Rough figures, taken from calculations and perturbed at random

Within approximate HSE06 hybrid DFT, Ge on Si's site next to interstitial H in beta-Si3N4 in P63/m is found to have a binding energy (positive if they attract) (Ge_Si(0) + H_i(+1) → Ge_Si–H_i(+1)) of -0.04 eV.

A defect pair of Al-site Ti and Al-site Be (TiAl–BeAl) in wurtzite AlN was studied in approximate HSE06 hybrid DFT, where its transition level above valence band (+1/0) equals 0.14 eV.

A defect pair of an interstitial H atom and O-site C (H<sub>i</sub>–C<sub>O</sub>) in monoclinic ZrO<sub>2</sub> was studied in approximate HSE06 hybrid DFT (remark: C_O–H_i(+7) may not be converged; C_O(+6) may not be converged), where its binding energy (positive if they attract) (C_O(+6) + H_i(+1) → C_O–H_i(+7)) equals -0.66 eV.

Within approximate HSE06 hybrid DFT, a defect pair of Hf-site Ta and O-site N (TaHf–NO) in ordered Hf<sub>0.5</sub>Zr<sub>0.5</sub>O<sub>2</sub> in Pc (ordered mixed crystal) is found to have a binding energy (positive if they attract) (Fermi level at mid-gap) of 0.57 eV.

Within approximate HSE06 hybrid DFT, a defect pair of an interstitial H atom and Ge-site Al (H<sub>i</sub>–Al<sub>Ge</sub>) in α-quartz GeO<sub>2</sub> is found to have a binding energy (positive if they attract) (Fermi level at the host's own trapped hole's level) of -0.13 eV.

A defect pair of Ga-site Li and Ga-site Hf (LiGa–HfGa) in beta-Ga<sub>2</sub>O<sub>3</sub> was studied in approximate HSE06 hybrid DFT, where its binding energy (positive if they attract) (between neutral defects) equals 3.32 eV.

A defect pair of In-site Ge and O-site F (GeIn–FO) in bixbyite In<sub>2</sub>O<sub>3</sub> was studied in approximate HSE06 hybrid DFT, where its binding energy (positive if they attract) (F_O(+1) + Ge_In(+1) → F_O–Ge_In(+2)) equals -0.41 eV.

Within approximate HSE06 hybrid DFT, a defect pair of O-site S and Hf-site Ba (SO–BaHf) in m-HfO<sub>2</sub> is found to have a transition level above valence band (0/-2) of 2.61 eV.

Within approximate HSE06 hybrid DFT, a defect pair of an interstitial H atom and an O vacancy (H<sub>i</sub>–V<sub>O</sub>) in low quartz (SiO<sub>2</sub>) is found to have a binding energy (positive if they attract) (v_O(0) + H_i(+1) → v_O–H_i(+1)) of 0.9 eV.

A defect pair of a N vacancy and N-site O (VN–ON) in BN in F-43m was studied in approximate HSE06 hybrid DFT (remark: O_N–v_N can rearrange into a lower defect; at or just beyond a band edge in HSE06), where its transition level below conduction band (+3/+2) equals 5.51 eV.

V<sub>Si</sub>-mediated S<sub>Si</sub> diffusion in diamond-cubic Si in Fd-3m (1+ charge state, unpaired electrons: 1) was studied in approximate r2SCAN meta-GGA (remark: The lowest form's or the saddle's largest moves, in the smaller cell and then in HSE06, add up to over 0.8 Å, so HSE06's value is less sure), where its migration barrier (in all three dimensions) equals 2.17 eV.

Migration of the Ti interstitial in zircon-type ZrSiO<sub>4</sub> in I4<sub>1</sub>/amd (2+ charge state, unpaired electrons: 2) was studied in approximate r2SCAN meta-GGA, where its migration barrier (along [0 0 1]) equals 0.17 eV.

Within approximate HSE06 hybrid DFT, a defect pair of an interstitial F atom and Si-site Ga (F<sub>i</sub>–Ga<sub>Si</sub>) in 4H-SiC in P6<sub>3</sub>mc is found to have a binding energy (positive if they attract) (between neutral defects) of 1.96 eV.

Within approximate HSE06 hybrid DFT, a defect pair of Si-site Ga and Si-site Ga (GaSi–GaSi) in zincblende Si<sub>0.5</sub>Ge<sub>0.5</sub> (ordered mixed crystal) is found to have a transition level above valence band (-1/-2) of 0.46 eV.

Within approximate HSE06 hybrid DFT, a defect pair of Ga at a substitutional site and Bi at a substitutional site (GaGe–BiGe) in diamond-cubic Ge is found to have a binding energy (positive if they attract) (between neutral defects) of 1.41 eV.

A defect pair of an Y vacancy and Y-site Si (VY–SiY) in cubic Y<sub>2</sub>O<sub>3</sub> in Ia-3 was studied in approximate HSE06 hybrid DFT (remark: the host may rearrange around Si_Y–v_Y(-4); Si_Y–v_Y(-4) may not be converged), where its transition level above valence band (-2/-4) equals 5.46 eV.

A defect pair of an O vacancy and a Be vacancy (VO–VBe) in wurtzite BeO was studied in approximate HSE06 hybrid DFT, where its transition level above valence band (0/-1) equals 5.49 eV.

F on O's site next to a vacancy of Si in Si2N2O in Cmc21 was studied in approximate HSE06 hybrid DFT (remark: the host may rearrange around v_Si(-2); v_Si can rearrange into a lower defect), where its binding energy (positive if they attract) (F_O(+1) + v_Si(-2) → F_O–v_Si(-1)) equals 3.66 eV.

Within approximate HSE06 hybrid DFT, Zn on Ga's site next to interstitial Ga in wurtzite GaN in P63mc (remark: Zn_Ga–Ga_i(0) has rearranged away from the named sites) is found to have a binding energy (positive if they attract) (Fermi level at the conduction band's bottom) of 1.06 eV.

Migration of the He interstitial in rocksalt MgO in Fm-3m (neutral charge state) was studied in approximate r2SCAN meta-GGA, where its migration barrier (in all three dimensions) equals 1.02 eV.

Within approximate HSE06 hybrid DFT, C migration by the vacancy mechanism in LiTaO3 in R3c (rhombohedral, on O's site, paired with a vacancy of O, charge 0) (remark: The lowest form's or the saddle's largest moves, in the smaller cell and then in HSE06, add up to over 0.8 Å, so HSE06's value is less sure) is found to have a migration barrier (within the (0 0 1) plane) of 2.33 eV.

Pt migration by the vacancy mechanism in Ni in Fm-3m (fcc, on Ni's site, paired with a vacancy of Ni) was studied in approximate r2SCAN meta-GGA, where its migration barrier (in all three dimensions) equals 1.89 eV.

Within approximate HSE06 hybrid DFT, a defect pair of Si-site P and Si-site P (PSi–PSi) in zircon-type HfSiO<sub>4</sub> (remark: some electrons of P_Si–P_Si(-4) may be the host's own; P_Si–P_Si(-4) may not be converged; some electrons of P_Si–P_Si(-6) may be the host's own; P_Si–P_Si(-6) may not be converged; the host may rearrange around P_Si–P_Si(-6)) is found to have a transition level above valence band (-4/-6) of 7.32 eV.

Within approximate r2SCAN meta-GGA, Cr migration by the vacancy mechanism in TiN in Fm-3m (rock-salt, on Ti's site, paired with a vacancy of Ti) (remark: The lowest form has the vacancy as far from the guest as the definition allows, so they may repel, and be kept together only by the definition) is found to have a migration barrier (in all three dimensions) of 4.07 eV.